- Y2PdSn3 in P6/mmm, No. 191: ML-r2SCAN bulk modulus of elasticity 74 GPa
- Y3Pd8Zn in R3m, No. 160: ML-r2SCAN Fermi-level density of states 0.432 per eV per atom